Machine-learning estimates, not calculations

Calculations on Ni(110) [Fm-3m] on TbVO₄(110) [I4₁/amd] with ML-estimated r2SCAN+rVV10 (remark: this method failed a lab check: work of separation) yield a work of separation of 1.6 J/m².